These calculated values have been blurred a little, so none is exact.

For the 1L-phosphorene/HfTe2 interface (remark: this method failed a lab check: a barrier's change between two contacts, against spectra), the hole injection barrier at the approximate r2SCAN+rVV10 with HSE06 band edges level of theory is 0.5 eV.
We consider MoB on CdS(0001) (remark: this method failed its lab check), for which the approximate r2SCAN with HSE06 band edges hole injection barrier is 1.81 eV.
In the approximate r2SCAN+rVV10 with HSE06 band edges description of monolayer MoTe2 on Hf(10-10) (remark: this method failed a lab check: a barrier's change between two contacts, against spectra), the hole injection barrier is about 0.64 eV.
The table lists the approximate r2SCAN with HSE06 band edges hole injection barrier for Ni3Ge on 6H-SiC (000-1) (remark: this method failed its lab check) as about 1.53 eV.
The approximate r2SCAN with HSE06 band edges hole injection barrier for crystalline Rh on top of amorphous HfO2, interfacial oxygen 2 nm⁻² (remark: a learned potential made the glass; doubtful) is about 2.41 eV.
The approximate r2SCAN with HSE06 band edges prediction for the hole injection barrier of CuAl2 on ZnO (0001) (remark: this method failed its lab check) is about 3.16 eV.
When α-FeSi2 on Si (110) (remark: this method failed its lab check) is treated with approximate r2SCAN with HSE06 band edges, the hole injection barrier is 1.11 eV.
The short answer is that the approximate r2SCAN with hybrid band edges valence-edge offset (hole barrier) for an amorphous Ta0.8Sr0.2O2.2/GaN stack (remark: a learned potential made the glass) is about 1.25 eV.
The table lists the approximate r2SCAN with HSE06 band edges hole injection barrier for C49-TiSi2 on Si (111), with interfacial Ca (remark: this method failed its lab check) as about 1.0 eV.
For YGe on GaSb (110) (remark: this method failed its lab check), the approximate r2SCAN with HSE06 band edges hole injection barrier is 0.2 eV.
Next is the 1L-GaTe/V (110) interface (remark: this method failed a lab check: a barrier's change between two contacts, against spectra), where approximate r2SCAN+rVV10 with HSE06 band edges puts the hole injection barrier at about 1.7 eV.
The approximate r2SCAN+rVV10 with HSE06 band edges prediction for the hole injection barrier of P42/mnm CrO2(100) on P21/c ZrO2(110) (remark: this method failed a lab check: a barrier's change between two metals on one substrate) is 1.66 eV.
